Estimates, from a fitted model

Columns: ML-estimated band gap [eV]; ML-estimated characteristic Debye temperature [K]; ML-estimated enthalpy of formation [eV per atom]; ML-estimated Young's modulus E [GPa]
ClPPt6S5: 1.44 196 -0.43 69
Zr0.2Hf0.8O2: 5.35 487 -3.87 262
Na2CdSn2S6: 2.61 197 -0.80 28.7
NbNSe2O7: 3.39 303 -1.33 63
YbV2BiSe8: 0.27 177 -0.81 44.6
Cs6V3Ag3As4S22: 1.46 173 -0.72 22.7
Cs1.9K0.1AgBiBr6: 2.14 137 -1.26 22.9
HoBiS9W2: 1.40 215 -0.79 52
CsSrNdTe3: 2.31 155 -1.70 35.5
K3GaP2: 1.48 233 -0.57 27.3
Rb0.06Na0.94CaZn2F7: 7.79 367 -3.13 70
Cd0.89Mg0.11Te: 1.72 159 -0.56 36.3
PrScO2.7Se0.3: 3.90 449 -3.76 180
Bi1.62Sb0.38Te3: 0.15 161 -0.15 49.0
RuSi0.4Ge0.6: 0.20 416 -0.48 240
Ag1.92Cu0.08Se: 0.45 154 -0.14 34.7